Rough figures, taken from calculations and perturbed at random

Task: estimate the approximate r2SCAN result for Ge_Al with a neighbouring V_Al [-2] in θ-Al2O3.
Answer: migration barrier (along [0 1 0]) 3.36 eV

Task: estimate the approximate HSE06 result for Hf vacancy in polar orthorhombic HfO2 (remark: v_Hf(-4) may not be converged; v_Hf can rearrange into a lower defect).
Answer: ε(-2/-4) − E_V 1.82 eV

Task: estimate the approximate HSE06 result for the V_Si-O_i pair in 4H-SiC (remark: v_Si–O_i(0) can rearrange into a lower defect; v_Si–O_i can rearrange into a lower defect; v_Si can rearrange into a lower defect).
Answer: binding energy (positive if they attract) (between neutral defects) 3.53 eV

Q: What does approximate HSE06 give for Sn on the Ga sublattice directly beside the S-on-N substitution in wurtzite GaN?
A: The charge-neutral pair binding energy is -0.71 eV.

Task: estimate the approximate HSE06 result for Sr occupying one Zr site as a nearest neighbour of the Ti_Zr substitutional defect in monoclinic ZrO2 (remark: the host may rearrange around Sr_Zr–Ti_Zr(0); the host may rearrange around Sr_Zr(+2); the host may rearrange around Ti_Zr(+2)).
Answer: binding energy for E_F pinned at the host's own trapped hole's level 0.03 eV

Task: estimate the approximate HSE06 result for Al on Ga's site next to Zn on Ga's site in β-Ga2O3.
Answer: fixed-charge binding energy for Al_Ga(0) + Zn_Ga(+1) → Al_Ga–Zn_Ga(+1) 0.23 eV